Machine-learning estimates, not calculations

Within ML-predicted r2SCAN+rVV10, R-3m Bi2Se3(0001) on P-3m1 SrZn2P2(0001) is found to have a separation work of 0.52 J m⁻². NiSb(0001) grown on BaCu$_{2}$O$_{2}$(100) was studied in ML-predicted r2SCAN+rVV10 (remark: this method failed a lab check: work of separation), where its separation work equals 1.73 J m⁻².